Predictions of a model fitted to DFT for materials that may not exist (not calculations):

Formula, Symmetry, System, Theory, Remark, Result
tetragonal Pd2HfGeSi, P4/nmm, -, ML-r2SCAN, -, compression modulus 163 GPa
hexagonal titanium cobalt nitride (Ti6Co3N5), P-6, -, "ML-r²SCAN, quasi-harmonic to first order", -, direction-averaged linear expansion coefficient αL(300 K) computed with the r2SCAN functional 7.7 ×10⁻⁶ K⁻¹
Hf2Ga3 on β-Ga2O3(100), -, -, ML-r2SCAN, -, interfacial energy γ -0.70 J m⁻²
β-Al0.25In0.25Ga1.5O3/β-AlGaO3 heterojunction grown on β-In0.5Ga1.5O3(001), -, -, an ML model of a dielectric-dependent hybrid + SOC, this method failed a lab check, conduction band offset of β-AlGaO3 with respect to β-Al0.25In0.25Ga1.5O3 0.74 eV
a-Hf0.09As0.19Se0.34S0.38, -, -, ML-r²SCAN with HSE06's shift, a learned potential made the glass; this method failed a lab check, estimated band gap energy by the Tauc method 1.79 eV
monoclinic gadolinium indium tin germanide (Gd5In10Sn3Ge6), P21/c, -, ML-r2SCAN, -, compression modulus 59 GPa
"amorphous silicon strontium oxynitride (Sr/(Si+Sr) = 0.22, N/(N+O) = 0.32)", -, -, ML-r2SCAN, a learned potential made the glass, low-frequency dielectric constant 7.8
hexagonal Sr3O2In4, P-6, -, ML-r2SCAN, -, estimated bandgap energy 0.00 eV
Cd0.0625Mg0.9375S0.125Te0.875/CdTe heterojunction grown on CdTe(110), -, -, ML-HSE06 + SOC, this method failed a lab check, conduction band offset of CdTe with respect to Cd0.0625Mg0.9375S0.125Te0.875 -0.62 eV
"amorphous boron zinc aluminum oxynitride (Zn/(B+Zn+Al) = 0.41, Al/(B+Zn+Al) = 0.1, N/(N+O) = 0.63)", -, -, ML-r²SCAN+rVV10, a learned potential made the glass, energy of formation -1.29 eV atom⁻¹
Sm2Cu(SO4)2(SeO3)2, P-1, -, ML-r²SCAN+U, 4f levels left out, estimated bandgap energy 2.60 eV
a-Si0.72P0.14Y0.14O2, -, -, ML-r²SCAN+rVV10, a learned potential made the glass, mass density ρm 2.66 g cm⁻³
hexagonal Cu2Sr5NaC2O9F5, P63/m, calculated at 300 K, ML-r2SCAN, -, isotopically pure κph 1.34 W/(m·K)
WRu2P, P4/mmm, -, "ML-r²SCAN, from the Fermi surface", -, average plasma frequency 5.94 eV
monoclinic CaSe2Ge2N2, C2/c, "(10-1) slab, from the bulk band edges", ML-HSE06, -, ionization potential 6.15 eV
Rh3Se8 on CdS(10-10), -, -, ML-r²SCAN with HSE06 band edges, this method failed a lab check, n-type barrier height 0.61 eV
cubic TiIr3 (110)/hexagonal YGa2 (10-11), -, -, ML-r²SCAN+rVV10, this method failed a lab check, interfacial work of separation 4.16 J m⁻²
Y2Se3, R-3m, "Y migration by the vacancy mechanism, charge: 3, path: the easiest", ML-HSE06 on a learned potential's paths, -, migration barrier 1.28 eV
a-In0.68Zn0.19Si0.13O1.47, -, -, ML-r²SCAN+rVV10, a learned potential made the glass, mass density ρm 6.13 g cm⁻³
triclinic AgNiGa2Te6S4, P1, -, ML-r²SCAN+rVV10, -, shear modulus μ 12.5 GPa
trigonal strontium cadmium arsenide (SrCd2As2), P-3m1, point defect Sc_Cd, ML-HSE06, further charges may be stable, E(0/-1) - E_VBM 1.23 eV
rhombohedral zinc cobalt iron oxide (Zn3CoFe8O16), R3m, -, ML-HSE06, -, estimated bandgap energy 2.35 eV
amorphous Zr0.55Cu0.29Li0.16 alloy, -, -, ML-r2SCAN, a learned potential made the glass, mass density ρm 6.28 g cm⁻³
monoclinic cobalt platinum phosphide (Co2PtP2), C2/m, -, ML-PBEsol, -, resistivity ρ at 300 K 31.1 μΩ-cm